Rough figures, taken from calculations and perturbed at random

approximate hybrid DFT (HSE06) run on monoclinic ZrO2 in P21/c, monoclinic, F–La defect pair (F_i–La_Zr) (remark: La_Zr–F_i(+1) can rearrange into a lower defect; the host may rearrange around La_Zr–F_i(+1); a lower state of La_Zr–F_i(+1) may be missing; F_i(+1) can rearrange into a lower defect; F_i can rearrange into a lower defect) finished: E_b for (La_Zr–F_i)• formed from La_Zr× + F_i• (> 0 is attractive) = 2.25 eV
approximate hybrid DFT (HSE06) run on c-BN, vacancy–Si defect pair (V_B–Si_B) (remark: v_B(-3) may not be converged) finished: E_b for Fermi level at the conduction band minimum (> 0 is attractive) = 2.5 eV
approximate hybrid DFT (HSE06) run on wurtzite BeO in P63mc, B on Be's site next to B on Be's site (remark: the host may rearrange around B_Be–B_Be(-4); B_Be–B_Be(-4) may not be converged) finished: E_b for (B_Be–B_Be)′′′′ formed from B_Be′′′ + B_Be′ (> 0 is attractive) = 2.7 eV
approximate hybrid DFT (HSE06) run on wurtzite GaN in P63mc, As on N's site next to Zn on Ga's site (remark: As_N–Zn_Ga can rearrange into a lower defect) finished: E_b for (As_N–Zn_Ga)′ formed from As_N× + Zn_Ga′ (> 0 is attractive) = 0.09 eV
approximate hybrid DFT (HSE06) run on baddeleyite-type HfO2, Cu–Lu defect pair (Cu_i–Lu_Hf) finished: E_b for neutral defects (> 0 is attractive) = 4.78 eV
approximate hybrid DFT (HSE06) run on 2H-WS2 in P63/mmc, Re on W's site next to interstitial H (remark: the donor level of Re_W is probably too deep) finished: E_b for neutral defects (> 0 is attractive) = 1.4 eV
approximate hybrid DFT (HSE06) run on beta-Ga2O3 in C2/m, monoclinic, Hf–Hf defect pair (Hf_Ga–Hf_Ga) finished: E_b for neutral defects (> 0 is attractive) = -0.29 eV
approximate hybrid DFT (HSE06) run on theta-Al2O3, Si–Hf defect pair (Si_Al–Hf_Al) finished: E_b for (Hf_Al–Si_Al)′′ formed from Hf_Al′ + Si_Al′ (> 0 is attractive) = 1.15 eV
approximate hybrid DFT (HSE06) run on tetragonal SrTiO3 in I4/mcm, tetragonal, Sc–La defect pair (Sc_Ti–La_Sr) (remark: sensitive to the host's soft mode; the perfect host can distort, which the reference lacks) finished: E_b for neutral defects (> 0 is attractive) = 2.52 eV
approximate hybrid DFT (HSE06) run on cubic CdTe, vacancy–Ga defect pair (V_Cd–Ga_Cd) finished: E_b for (Ga_Cd–V_Cd)′ formed from Ga_Cd• + V_Cd′′ (> 0 is attractive) = 0.67 eV
approximate hybrid DFT (HSE06) run on 4H-SiC in P63mc, hexagonal, P–As defect pair (P_Si–As_Si) finished: E_b for neutral defects (> 0 is attractive) = 0.24 eV
approximate hybrid DFT (HSE06) run on HfZrO4 in Pc, monoclinic, Mg–La defect pair (Mg_Hf–La_Zr), an ordered alloy finished: E_b for (La_Zr–Mg_Hf)′′′ formed from La_Zr′ + Mg_Hf′′ (> 0 is attractive) = -0.37 eV
approximate hybrid DFT (HSE06) run on ZnTe in F-43m, Cl on Te's site next to Cl on Te's site (remark: the host may rearrange around Cl_Te–Cl_Te(0); the host may rearrange around Cl_Te(-1)) finished: E_b for (Cl_Te–Cl_Te)× formed from Cl_Te′ + Cl_Te• (> 0 is attractive) = 1.05 eV
approximate hybrid DFT (HSE06) run on zinc-blende InP, N–N defect pair (N_P–N_P) finished: E_b for neutral defects (> 0 is attractive) = -0.28 eV
approximate hybrid DFT (HSE06) run on diamond cubic Si in Fd-3m, cubic, Sb–Pt defect pair (Sb_Si–Pt_Si) finished: E_b for (Pt_Si–Sb_Si)′ formed from Pt_Si′ + Sb_Si• + e⁻ (> 0 is attractive) = 0.73 eV
approximate hybrid DFT (HSE06) run on β-Si3N4, O–Si defect pair (O_i–Si_N) (remark: Si_N–O_i can rearrange into a lower defect; the host may rearrange around O_i(-2)) finished: E_b for (Si_N–O_i)′′′ formed from Si_N′ + O_i′′ (> 0 is attractive) = -0.02 eV